Properties predicted by machine learning for known or invented materials

compound	space group	case	method	remark	result
amorphous Mg50Si45Ge5 oxide	-	-	an ML model of a learned potential	-	density 2.70 g/cm³
a-SiO2 with a largely disordered Zn3Zr metal gate	-	-	ML-r2SCAN	a learned potential made the glass; this method failed a lab check	effective work function 3.82 eV
amorphous SiO2/HfO2 gate stack with 75% Rb–25% U oxide dipole layer	-	-	ML-r2SCAN	a learned potential made the glass; this method failed a lab check; the HfO2 is largely crystalline	threshold shift -1.337 V
interface of β-(InxGa1−x)2O3 (x = 0.125) with β-Al1.25In0.25Ga0.5O3, (010) orientation, at the in-plane lattice constant of β-Al0.25In0.5Ga1.25O3	-	-	an ML model of a dielectric-dependent hybrid + spin-orbit coupling	this method failed a lab check	electron barrier from the first layer into the second 0.89 eV
Cs2ZrPuSe4	P2/m	-	ML-HSE06	-	predicted band gap 0.00 eV
monoclinic Y3ScP4	C2/m	-	ML-PBEsol	-	energy of formation -1.62 eV/atom
monoclinic Sc3Se2S2	C2/m	-	ML-PBEsol	-	phonon-limited resistivity at 300 K 28.8 μΩ cm
tetragonal CsBaCaH3S	P4/nmm	-	ML-r2SCAN+rVV10, with PBEsol+U's ε∞	-	static permittivity 10.4
tetragonal InAgGeAs2S10	I-4	temperature: 300	ML-r2SCAN+rVV10	-	mean lattice thermal conductivity with one isotope of each element at 300 K by the Boltzmann equation in r2SCAN 0.68 W/(m K)
1L-phosphorene/HfSiS	-	-	ML-r2SCAN+rVV10	-	unrelaxed work of separation 0.31 J/m²
GaSbO4	P21212	-	ML-r2SCAN	-	electronic permittivity 4.14
a-Sb54S46	-	-	ML-r2SCAN with HSE06's shift	a learned potential made the glass; this method failed a lab check	predicted Tauc gap 0.86 eV
amorphous Si47Ga29Sn24 oxide	-	-	ML-r2SCAN+rVV10	a learned potential made the glass	density 3.93 g/cm³
monoclinic Rb2Mg4NbSe6S	C2/m	-	ML-r2SCAN+rVV10	-	bulk modulus 38.7 GPa
triclinic Lu2Cu(SeO4)2(TeO3)2	P-1	-	ML-r2SCAN and HSE06	-	electronic permittivity 3.36
interface between a-Y0.6B0.4O1.5 and GaP	-	-	ML-r2SCAN with hybrid band edges	a learned potential made the glass; this method failed a lab check	electron barrier 1.94 eV
a-GeO2-SiO2-ZnO (27 mol% SiO2 and 19 mol% ZnO, balance GeO2)	-	-	ML-r2SCAN+rVV10	a learned potential made the glass	formation energy -2.04 eV/atom
monoclinic Hf8B3N2(001) surface	C2/m	-	ML-r2SCAN	-	work function 3.99 eV
monoclinic Cs3LiTe2AsS8	C2/c	-	ML-r2SCAN	-	energy of formation -0.75 eV/atom
monoclinic Lu2GeO5	C2/c	-	ML-r2SCAN	-	mean linear thermal expansion at 300 K 5.2 ppm/K
Ca3Ti4Se8	C2/m	neutral Se vacancy, Se-rich	ML-r2SCAN	-	defect formation energy 4.10 eV
rhombohedral Ti4Os3	R-3	-	ML-PBEsol	-	shear modulus 119 GPa
HgCdTe2(112) [zincblende (110)]/Nd2S3(101)	-	-	ML-r2SCAN+rVV10	this method failed a lab check	work of separation 0.52 J/m²
trigonal Pt3Sn2Ga4	P-3m1	-	ML-r2SCAN	-	shear modulus 23.9 GPa